Surrogate-model predictions

According to ML-estimated HSE06, diffusion of yttrium-site titanium via yttrium vacancies in rhombohedral yttrium oxide fluoride (doubly negative) has a migration barrier of 3.04 eV. At the ML-estimated HSE06 level, zinc replacing yttrium neighboring germanium replacing yttrium in cubic yttrium(III) oxide (Ia3̄) shows a binding energy ((Ge_{Y}-Zn_{Y}) (q = -4) from Ge_{Y} (q = -3) + Zn_{Y} (q = -1), energy cost of separating the pair) of -0.27 eV. At the ML-HSE06 level, Fe on Hf's site next to a vacancy of Hf in monoclinic HfO2 (P21/c) (remark: shallow levels aren't counted) shows a charge-state transition level (-3/-4) referenced to the VBM of 2.4 eV. At the ML-estimated HSE06 level, carbon replacing oxygen neighboring bromine replacing oxygen in α-stannous oxide shows a binding energy (neutral pair from neutral constituents, energy cost of separating the pair) of 0.39 eV. At the surrogate HSE06 level, Sc on In's site next to interstitial vanadium (V, which isn't a vacancy) in bixbyite In2O3 (Ia-3) shows a binding energy ((Sc_{In}-vanadiumᵢ) (q = +2) from Sc_{In} (q = 0) + vanadiumᵢ (q = +2), energy cost of separating the pair) of 0.25 eV. At the ML-estimated HSE06 level, titanium replacing magnesium neighboring iron replacing magnesium in MgO (magnesia) (Fm3̄m) (remark: shallow levels aren't counted) shows a charge-state transition level (+3/+2) referenced to the VBM of 2.42 eV. According to ML-predicted HSE06, Ge on C's site next to Mn on C's site in C (Fd-3m) has a binding energy ((Ge_{C}-Mn_{C}) (q = 0) from Ge_{C} (q = 0) + Mn_{C} (q = 0), energy cost of separating the pair) of -0.7 eV. According to surrogate HSE06, beryllium at an interstitial site neighboring silicon replacing oxygen in anatase titania (I4₁/amd) (remark: shallow levels aren't counted) has a charge-state transition level (+2/0) referenced to the VBM of 2.99 eV. According to ML-r2SCAN, diffusion of interstitial oxygen in wurtzite aluminium nitride (doubly positive) has a migration barrier of 2.18 eV. At the ML-estimated HSE06 level, Sb on Zn's site next to Y on Zn's site in ZnTe (F-43m) shows a binding energy (neutral pair from neutral constituents, energy cost of separating the pair) of 1.32 eV. At the ML-HSE06 level, a vacant zirconium site neighboring calcium replacing zirconium in m-zirconium oxide shows a binding energy ((Ca_{Zr}-Va_{Zr}) (q = -2) from Ca_{Zr} (q = -2) + Va_{Zr} (q = 0), energy cost of separating the pair) of 0.68 eV. According to ML-estimated HSE06, silicon on the carbon site neighboring indium replacing carbon in 4H-carborundum (P6₃mc) (remark: shallow levels aren't counted) has a charge-state transition level (+3/+2) referenced to the VBM of 0.23 eV. At the surrogate HSE06 level, sulfur replacing oxygen neighboring magnesium replacing zirconium in ordered Hf₀.₅Zr₀.₅O₂ (Pc) (compositionally ordered alloy) shows a binding energy ((Mg_{Zr}-S_{O}) (q = +4) from Mg_{Zr} (q = 0) + S_{O} (q = +4), energy cost of separating the pair) of 4.1 eV. At the surrogate r2SCAN level, diffusion of interstitial antimony in corundum aluminium oxide (singly positive) shows a migration barrier of 2.12 eV. At the ML-predicted HSE06 level, O on Si's site next to Pd on Si's site in zinc-blende SiGe (F-43m) (an ordered alloy) shows a binding energy (Fermi level at the valence band maximum, energy cost of separating the pair) of 0.31 eV. According to ML-predicted HSE06, Ca on Si's site next to Hf on Si's site in α-quartz SiO2 (P3221) (remark: shallow levels aren't counted) has a charge-state transition level (+1/0) referenced to the VBM of 0.67 eV. At the estimated HSE06 level, tin replacing gallium neighboring rhenium replacing indium in InGaZnO₄ (indium gallium zinc oxide) (P2/m) (compositionally ordered alloy) shows a binding energy (neutral pair from neutral constituents, energy cost of separating the pair) of 0 eV. At the ML-predicted HSE06 level, hydrogen at an interstitial site neighboring zirconium replacing gallium in CuAu-I ordered In₀.₅Ga₀.₅As (compositionally ordered alloy) (remark: shallow levels aren't counted) shows a charge-state transition level (+2/0) referenced to the VBM of 0.47 eV. According to ML-estimated HSE06, F on O's site next to Fe on Zn's site in wurtzite ZnO (P63mc) has a binding energy ((F_{O}-Fe_{Zn}) (q = +1) from F_{O} (q = +1) + Fe_{Zn} (q = 0), energy cost of separating the pair) of 0.08 eV. According to ML-estimated HSE06, Pd migration by the interstitial mechanism in WSe2 (P63/mmc) (bulk 2H, charge +2) has a migration barrier of 1.16 eV. According to ML-predicted HSE06, oxygen at an interstitial site neighboring copper at an interstitial site in c-elemental silicon has a binding energy ((Cuᵢ-Oᵢ) (q = 0) from Cuᵢ (q = 0) + Oᵢ (q = 0), energy cost of separating the pair) of 0.24 eV. According to ML-HSE06, phosphorus replacing gallium neighboring indium replacing gallium in zinc-blende gallium(III) antimonide has a binding energy ((In_{Ga}-P_{Ga}) (q = +2) from In_{Ga} (q = 0) + P_{Ga} (q = +2), energy cost of separating the pair) of 0.06 eV. At the estimated r2SCAN level, diffusion of interstitial hydrogen in fluorite-type nickel disilicide shows a migration barrier of 0.49 eV. According to ML-HSE06, diffusion of interstitial tungsten in cuprite dicopper oxide (net charge 0) has a migration barrier of 1.07 eV. At the ML-predicted HSE06 level, Fe migration by the interstitial mechanism in Ga2O3 (C2/m) (β-phase, charge 0) shows a migration barrier of 0.18 eV. According to estimated HSE06, interstitial Be next to interstitial Ni in h-BN (P63/mmc) (remark: shallow levels aren't counted) has a charge-state transition level (+3/+2) under the CBM of 5.36 eV. According to surrogate HSE06, Ca on La's site next to Nb on La's site in rhombohedral LaAlO3 (R-3c) has a binding energy ((Ca_{La}-Nb_{La}) (q = -2) from Ca_{La} (q = -1) + Nb_{La} (q = -1), energy cost of separating the pair) of -0.05 eV. At the ML-predicted HSE06 level, interstitial F next to interstitial Na in wurtzite GaN (P63mc) shows a binding energy ((Fᵢ-Naᵢ) (q = +1) from Fᵢ (q = 0) + Naᵢ (q = +1), energy cost of separating the pair) of 0.47 eV. At the estimated r2SCAN level, Br migration by the interstitial mechanism in La2O3 (P-3m1) (hexagonal, charge +3) shows a migration barrier of 1.45 eV. According to estimated HSE06, vanadium at an interstitial site neighboring lithium at an interstitial site in diamond-cubic germanium (Fd3̄m) has a binding energy (neutral pair from neutral constituents, energy cost of separating the pair) of 0.51 eV.